Output of a DFT surrogate for materials that may not exist

Y₂Cu₁₆Zn in No. 160, (112̄0) facet / ML-r2SCAN meta-GGA / E_vac − E_F 4.11 eV
Zn₃(LuO₃)₂ in No. 2 / ML-r2SCAN meta-GGA / electronic contribution to the dielectric constant 3.87
RhGa₂ in No. 141, (110) facet / ML-RPBE / hydrogen adsorption energy calculated with the RPBE functional -0.01 eV
BaAl₄Te₇ in No. 31, temperature: 300 / ML-r2SCAN+rVV10 / isotopically pure average lattice thermal conductivity at 300 K (r2SCAN, BTE) 0.50 W/(m·K)
CoIn/amorphous HfSiO₄ stack, with 4.5 O/nm² at the interface / ML-r2SCAN meta-GGA (remark: a learned potential made the glass) / unrelaxed interfacial separation energy per unit area 1.26 J/m^2
HfPtCl₂ in No. 123 / ML-r2SCAN meta-GGA / estimated energy band gap 0.00 eV
GdLu₃Mg₄O₁₀ in No. 83 / ML-r2SCAN+U / estimated energy band gap 4.08 eV
Ba₄Ir₂CuZn in No. 187 / ML-r2SCAN+rVV10 / bare plasma frequency ω_pl 2.34 eV
Cu3SbS3 in P63mc / ML-r2SCAN meta-GGA / m_h* 1.10 mₑ
ZrRh9Fe2 in R-3m / ML-r2SCAN meta-GGA / bare plasma frequency ω_pl 3.70 eV
ScGaSiO₅ in No. 44, temperature: 300 / ML-r2SCAN meta-GGA / isotopically pure average lattice thermal conductivity at 300 K (r2SCAN, BTE) 12.8 W/(m·K)
RbAgAu₂F₄ in No. 2 / ML-r2SCAN+rVV10 / m_h* 1.43 mₑ
Na₈As₂Se in No. 12, Hᵢ / an ML model of the study of a defect (r2SCAN, against HSE06's band edges) (remark: further charges may be stable) / formation energy of the defect with the Fermi level at mid-gap, under growth conditions that favour it 0.81 eV
interface of YLuO₃ with Ba₀.₅Pb₀.₅TiO₃, strained to NdGaO₃ (001) / an ML model of a dielectric-dependent hybrid+SOC (remark: this method failed a lab check) / valence band offset E_v(YLuO₃) − E_v(Ba₀.₅Pb₀.₅TiO₃) -0.51 eV
LaYHf₂ZrAl₄ in No. 5 / ML-r2SCAN meta-GGA / G-modulus 54 GPa
TlLuP₂S₆ in No. 4, (001) facet / ML-r2SCAN+rVV10 / ionization potential (IP) 5.97 eV
LaTa3V8 in P-3m1 / ML-r2SCAN meta-GGA / ΔH_f 0.12 eV atom⁻¹
bilayer Mn2SbTe2 / ML-r2SCAN+rVV10 (remark: this method failed a lab check) / ideal work of separation 0.441 J/m^2
C2/c GdNbO4(110) on Fm-3m Cs2ZrCl6(100) / ML-r2SCAN+rVV10 with HSE06 band edges (remark: 4f levels left out) / valence band offset E_v(GdNbO₄) − E_v(Cs₂ZrCl₆) 0.85 eV
Fe₂Ge in No. 164, (011̄2) facet / ML-r2SCAN meta-GGA / surface energy σ 1.30 J/m^2
amorphous IGZO (Zn:Ga:In = 62:29:9) / ML-r2SCAN+rVV10 (remark: a learned potential made the glass) / Young's modulus of elasticity 96 GPa
monolayer SnSe₂ on a Nb(100) electrode / ML-r2SCAN+rVV10 with HSE06 band edges (remark: this method failed a lab check) / n-type SBH 0.29 eV
TiO₂(101) [I4₁/amd]/orthorhombic PtO₂(110) interface / ML-r2SCAN+rVV10 (remark: this method failed a lab check) / work of separation W_sep 1.50 J/m^2
tetragonal ZnF₂(110) on cubic GaSb(110) / ML-r2SCAN+rVV10 with HSE06 band edges / valence band offset E_v(ZnF₂) − E_v(GaSb) -5.02 eV
amorphous Zn₂₅.₄Al₁₂.₃Hf₆.₁O₅₆.₁ / ML-r2SCAN+rVV10 (remark: a learned potential made the glass) / Young's modulus of elasticity 110 GPa
ordered Ti₂In₀.₅Ga₂.₅ in No. 83 / ML-r2SCAN meta-GGA / G-modulus 75 GPa
LaGa₂P₂ in No. 14, (121) facet / an ML model of the study of adsorption in HSE06 (starting from r2SCAN's structures) / CO adsorption energy (HSE06) -0.41 eV
monoclinic V₂O₅(001)/trigonal HfTe₂(0001) interface, lattice match 2 / ML-r2SCAN+rVV10 (remark: this method failed a lab check) / work of separation W_sep 0.29 J/m^2
K2PbHgF8 in P2/m / ML-HSE06 hybrid DFT / electronic contribution to the dielectric constant 2.24
monolayer MoSi2N4 on AuAl2(111) / ML-r2SCAN+rVV10 / unrelaxed separation energy per unit area 0.30 J/m^2
CuNbS₃ in No. 62, Hᵢ / ML-r2SCAN with HSE06 band edges (remark: further charges may be stable) / (+1/0) defect level above the top of the valence band 0.91 eV
Ag₃Ge in No. 194, Ag vacancy (V_Ag) diffusion, path: the easiest / ML-r2SCAN on a learned potential's paths / migration barrier 0.29 eV